# Machine-learning estimates for possibly hypothetical materials (not first-principles results)

1. Cd2Si2As3P (space group C2): ML-HSEsol (remark: without LO-TO splitting) highest phonon wavenumber at q = 0 (without LO–TO splitting) 455 1/cm
2. CaPdP (space group P6_3/mmc): ML-r²SCAN (remark: without LO-TO splitting) highest phonon wavenumber at q = 0 (without LO–TO splitting) 330 1/cm
3. ordered Lu2Hf0.5Ti1.5O7 (space group R-3m): ML-r2SCAN+U (remark: without LO-TO splitting) highest phonon wavenumber at q = 0 (without LO–TO splitting) 816 1/cm
4. MnAl2Ti3O10 (space group Amm2): ML-HSE06 (remark: without LO-TO splitting) highest phonon wavenumber at q = 0 (without LO–TO splitting) 827 1/cm
5. SrCu2Se2 (space group P-3m1): ML-r²SCAN (remark: without LO-TO splitting) highest phonon wavenumber at q = 0 (without LO–TO splitting) 182 1/cm
6. Mg2V9Bi4Se8O15 (space group P2_1/c): ML-r2SCAN+U (remark: without LO-TO splitting) highest phonon wavenumber at q = 0 (without LO–TO splitting) 729 1/cm
7. LaBSe3 (space group P2_1/c): ML-r²SCAN (remark: without LO-TO splitting) highest phonon wavenumber at q = 0 (without LO–TO splitting) 715 1/cm
8. Y2Zr3Si4 (space group P2_1/c): ML-r²SCAN (remark: without LO-TO splitting) highest phonon wavenumber at q = 0 (without LO–TO splitting) 378 1/cm
9. NiMnGa2O6 (space group R3): ML-r2SCAN+U (remark: without LO-TO splitting) highest phonon wavenumber at q = 0 (without LO–TO splitting) 680 1/cm
10. CsSbO3 (space group R-3): ML-r2SCAN+rVV10 (remark: without LO-TO splitting) highest phonon wavenumber at q = 0 (without LO–TO splitting) 681 1/cm
11. BaHfTa2ZnO9 (space group P6_3/mcm): ML-r²SCAN (remark: without LO-TO splitting) highest phonon wavenumber at q = 0 (without LO–TO splitting) 816 1/cm
12. Ni3PtO2(BO3)2 (space group C2/m): ML-r2SCAN+U (remark: without LO-TO splitting) highest phonon wavenumber at q = 0 (without LO–TO splitting) 1407 1/cm
13. Y3Ni6Ge5 (space group Immm): ML-r²SCAN (remark: without LO-TO splitting) highest phonon wavenumber at q = 0 (without LO–TO splitting) 267 1/cm
14. La4Ge3 (space group I-43d): ML-r2SCAN+rVV10 (remark: without LO-TO splitting) highest phonon wavenumber at q = 0 (without LO–TO splitting) 155 1/cm
15. ZnAgP (space group F-43m): ML-r²SCAN (remark: without LO-TO splitting) highest phonon wavenumber at q = 0 (without LO–TO splitting) 243 1/cm
16. YScPtAu (space group P4mm): ML-r²SCAN (remark: without LO-TO splitting) highest phonon wavenumber at q = 0 (without LO–TO splitting) 208 1/cm
17. Cs2ZrBr4H2 (space group P-1): ML-r2SCAN+rVV10 (remark: without LO-TO splitting) highest phonon wavenumber at q = 0 (without LO–TO splitting) 1738 1/cm
18. Te3MoPt4O16 (space group C2/c): ML-r2SCAN+U (remark: without LO-TO splitting) highest phonon wavenumber at q = 0 (without LO–TO splitting) 816 1/cm
19. Mo3Se4S2 (space group P-6m2): ML-r2SCAN+rVV10 (remark: without LO-TO splitting) highest phonon wavenumber at q = 0 (without LO–TO splitting) 446 1/cm
20. Rb10Pd3Au2S5 (space group Cmcm): ML-r²SCAN (remark: without LO-TO splitting) highest phonon wavenumber at q = 0 (without LO–TO splitting) 332 1/cm
21. TlAsF4 (space group C2): ML-r2SCANh (remark: without LO-TO splitting) highest phonon wavenumber at q = 0 (without LO–TO splitting) 621 1/cm
22. MnCrGaO4 (space group Imma): ML-r2SCAN+U (remark: without LO-TO splitting) highest phonon wavenumber at q = 0 (without LO–TO splitting) 678 1/cm
23. KTa3NbSeBr10Cl3 (space group Cc): ML-r2SCAN+rVV10 (remark: without LO-TO splitting) highest phonon wavenumber at q = 0 (without LO–TO splitting) 362 1/cm
24. K3Al3AgHg2F18 (space group C2): ML-r²SCAN (remark: without LO-TO splitting) highest phonon wavenumber at q = 0 (without LO–TO splitting) 655 1/cm